Properties predicted by machine learning for known or invented materials.

a-Sc$_{0.9}$Ta$_{0.1}$O$_{1.37}$N$_{0.15}$/4H-SiC by ML-r2SCAN with hybrid band edges (remark: a learned potential made the glass; this method failed a lab check) -> conduction band offset (Sc$_{0.9}$Ta$_{0.1}$O$_{1.37}$N$_{0.15}$ relative to 4H-SiC) 0.4 eV
a-Tb$_{0.6}$Nb$_{0.4}$O$_{1.9}$/GaN by ML-r2SCAN with hybrid band edges (remark: a learned potential made the glass; this method failed a lab check; 4f levels left out) -> conduction band offset (Tb$_{0.6}$Nb$_{0.4}$O$_{1.9}$ relative to GaN) 1.2 eV
amorphous P0.7Rh0.3O2.2 on GaN by ML-r2SCAN with hybrid band edges (remark: a learned potential made the glass; this method failed a lab check) -> conduction band offset (P$_{0.7}$Rh$_{0.3}$O$_{2.2}$ relative to GaN) 2.8 eV
amorphous La0.8Hf0.2O1.37N0.15 on GaN by ML-r2SCAN with hybrid band edges (remark: a learned potential made the glass; this method failed a lab check) -> conduction band offset (La$_{0.8}$Hf$_{0.2}$O$_{1.37}$N$_{0.15}$ relative to GaN) 1.5 eV